Rough figures, taken from calculations and perturbed at random.

The value we adopt for the approximate r2SCAN migration barrier (along [0 0 1]) of Ni migration by the interstitial mechanism in GeO2 (P3121, α-quartz, charge +2, unpaired electrons: 2) is about 0.25 eV.
For Cl migration by the interstitial mechanism in InP (F-43m, zinc-blende, charge -1), we find the approximate HSE06 migration barrier (in all three dimensions) to be 0.81 eV.
We consider migration of the tantalum interstitial in cubic zinc sulfide (ZnS) (No. 216, zinc-blende, +2 charge state, unpaired electrons: 3) (remark: If the spin changes on the way, to 1 unpaired electrons, the barrier in r2SCAN could be as low as 1.21 eV; If the spin changes on the way, to 1 unpaired electrons, the barrier in HSE06 could be as low as 1.48 eV), for which the approximate r2SCAN migration barrier (in all three dimensions) is 1.7 eV.
Method: approximate r2SCAN; property: migration barrier (in all three dimensions); structure: V_Ni-mediated Re_Ni diffusion in cubic nickel disilicide (NiSi2) (No. 225, fluorite-type) (remark: The final single points moved r2SCAN's barrier by +0.30 eV, so it depends on the k-points, or on which electronic state a run finds; In r2SCAN the search met a form with two or more host atoms on other elements' sites, 2.6 eV under the path's top; The r2SCAN search in 96 sites also met a path whose top is at only about 2.8 eV); value: about 4.7 eV.
For migration of the gallium interstitial in cubic boron nitride (BN) (No. 216, zinc-blende, +1 charge state), the migration barrier (in all three dimensions) at the approximate HSE06 level of theory is about 5.80 eV.
Note that the approximate HSE06 migration barrier (in all three dimensions) for V_Ga-mediated B_Ga diffusion in cubic gallium phosphide (GaP) (No. 216, zinc-blende, -3 charge state) (remark: The lowest form's or the saddle's largest moves, in the smaller cell and then in HSE06, add up to over 0.8 Å, so HSE06's value is less sure) is about 3.1 eV.
In this work, the migration barrier (along [0 0 1]) for migration of the zirconium interstitial in hexagonal silicon nitride (Si3N4) (No. 176, β-phase, +2 charge state, unpaired electrons: 2) at the approximate HSE06 level is about 0.70 eV.
Approximate HSE06 puts the migration barrier (along [0 0 1]) for Ag migration by the interstitial mechanism in Si3N4 (P63/m, β-phase, charge 0, unpaired electrons: 1) at 0.2 eV.
According to approximate r2SCAN, the migration barrier (in all three dimensions) for migration of the antimony interstitial in cubic aluminum arsenide (AlAs) (No. 216, zinc-blende, -1 charge state) (remark: In r2SCAN a form with the displaced host atom further from the guest, or the host further rearranged, lies up to 0.6 eV below the lowest compact form) equals about 0.87 eV.
The approximate HSE06 migration barrier (in all three dimensions) for migration of the ruthenium interstitial in cubic boron arsenide (BAs) (No. 216, zinc-blende, neutral, unpaired electrons: 2) is 1.6 eV.
Result for V_Al-mediated La_Al diffusion in rhombohedral alumina (Al2O3) (No. 167, corundum, -3 charge state) (remark: The lowest form has the vacancy as far from the guest as the definition allows, so they may repel, and be kept together only by the definition), approximate HSE06 level, migration barrier (in all three dimensions): about 2.71 eV.
Estimated migration barrier (in all three dimensions) for Cl migration by the vacancy mechanism in Y3Al5O12 (Ia-3d, garnet, on O's site, paired with a vacancy of O, charge +3) (approximate HSE06): about 2.62 eV.
[approximate HSE06] The migration barrier (within the (0 0 1) plane) for migration of the tin interstitial in trigonal lanthanum oxide (La2O3) (No. 164, hexagonal, neutral) is 0.59 eV.
Our approximate r2SCAN estimate of the migration barrier (along [0 1 0]) for migration of the bromine interstitial in monoclinic gallium oxide (Ga2O3) (No. 12, β-phase, +1 charge state) is 0.02 eV.
This section concerns migration of the hafnium interstitial in hexagonal zinc oxide (ZnO) (No. 186, wurtzite, +4 charge state), whose migration barrier (within the (0 0 1) plane) in approximate r2SCAN is 1.08 eV.
Based on approximate r2SCAN, the migration barrier (in all three dimensions) for V_Ru-mediated Ni_Ru diffusion in hexagonal ruthenium (Ru) (No. 194, hcp) is estimated at 1.8 eV.
We consider migration of the iron interstitial in monoclinic zirconia (ZrO2) (No. 14, monoclinic, +3 charge state, unpaired electrons: 3) (remark: If the spin changes on the way, to 5 unpaired electrons, the barrier in r2SCAN could be as low as 2.87 eV; If the spin changes on the way, to 5 unpaired electrons, the barrier in HSE06 could be as low as 2.59 eV), for which the approximate r2SCAN migration barrier (along [1 0 1]) is 2.94 eV.
Within the approximate HSE06 approximation, the migration barrier (in all three dimensions) for migration of the germanium interstitial in cubic indium oxide (In2O3) (No. 206, bixbyite, +2 charge state) takes the value 1.12 eV.
